Learned estimates of DFT results for possibly hypothetical materials

orthorhombic intermetallic Li8Ti9Ga79 (space group Cmmm) | ML-r2SCAN | bulk modulus: 76 GPa
CsLaMnBi3C9 (space group P21/m) | ML-r²SCAN+rVV10 | bulk modulus: 47 GPa
orthorhombic potassium iridium oxide (K12Ir4O17) (space group Pmm2) | ML-r2SCAN | bulk modulus: 39 GPa
rhombohedral TiZn17Ge4Pt (space group R-3) | ML-r2SCAN | bulk modulus: 91 GPa
monoclinic intermetallic Ca3Y4Sc2Ga27 (space group C2/m) | ML-r2SCAN | bulk modulus: 69 GPa
Sr2NdMg2GaO7 (space group Ima2) | ML-r2SCAN | bulk modulus: 120 GPa
trigonal Ta3Mn3Nb3VO20 (space group P31m) | ML-r²SCAN+U | bulk modulus: 147 GPa
monoclinic chromium vanadium fluoride (CrVF8) (space group P21) | ML-r²SCAN+U | bulk modulus: 27 GPa
rhombohedral magnesium titanium rhenium nitride (Mg3Ti4ReN8) (space group R-3m) | ML-r2SCAN | bulk modulus: 252 GPa
tetragonal Ca2NiO3Cl (space group P4/nmm) | ML-r²SCAN+U | bulk modulus: 70 GPa
monoclinic hafnium nickel arsenide (HfNi4As4) (space group P21/m) | ML-r²SCAN+rVV10 | bulk modulus: 145 GPa
Ba3Ca2O5 (space group P1) | ML-r2SCAN | bulk modulus: 76 GPa